Output of a DFT surrogate (not calculations)

formula; symmetry; case; theory; remark; result
monoclinic Ga₂YSb₃; Cc; nickel interstitial defect, in the growth limit that most favours this defect; ML-r2SCAN+rVV10 with HSE06 band edges; further charges may be stable; formation energy with Fermi level in mid gap 1.4 eV
amorphous silicon scandium oxide (Si₀.₆₃Sc₀.₃₇O₁.₈₁₅); -; -; ML-r2SCAN meta-GGA; a learned potential made the glass; formation energy -3.2 eV/atom
trigonal La₂Ca₂O₅; P3̄m1; (0001) surface plane; ML-r2SCAN+rVV10; -; ionization energy 5.9 eV
rhombohedral GaIr₂Y₄; R3̄m; -; ML-r2SCAN meta-GGA; -; bulk modulus 91 GPa
Na2PuZrTe4; P2/m; (110) surface; ML-r2SCAN+rVV10; -; surface energy 0.5 J/m2
Ir(111)/1L phosphorene junction; -; -; ML-r2SCAN+rVV10 with HSE06 band edges; this method failed a lab check; electron barrier 0.4 eV
orthorhombic BeSiAs₂; Imma; (121) surface plane; ML-RPBE; -; adsorption energy of CH3 by RPBE 0.2 eV
orthorhombic ordered Sn₀.₈₇₅Ge₀.₁₂₅O₂; Immm; aluminum dopant on a germanium site, in the growth limit that most favours this defect; ML-r2SCAN with HSE06 band edges; further charges may be stable; formation energy with Fermi level in mid gap 1.2 eV
triclinic MgCu₂Cd₃Na₂Ge₂SiS₁₂; P1; -; ML-r2SCAN meta-GGA; -; predicted band gap 1.7 eV
monoclinic InTiSc₄; C2/m; -; ML-r2SCAN meta-GGA; -; energy of formation -0.2 eV/atom
triclinic Cd₅Rb₃K₂Cl₁₅; P1̄; -; ML-r2SCAN+rVV10; -; mean electron mass 0.5 m_e
rhombohedral Y₂BiSbO₆; R3; -; ML-r2SCAN+U, with HSE06's ε∞; -; static permittivity 18
monoclinic Pd₂Zr₂Ra₄O₁₁; C2/c; -; ML-r2SCAN meta-GGA; -; electronic permittivity 5.6
tetragonal MgCu₇; P4/mmm; -; ML-r2SCAN meta-GGA; -; plasma frequency 8.2 eV
Tl in Ta at 900 K; -; -; ML-r2SCAN meta-GGA; -; free energy of segregation to grain boundaries -0.5 eV
orthorhombic RhNiSr₂Ge₄; Amm2; -; ML-r2SCAN meta-GGA; -; predicted band gap 0.0 eV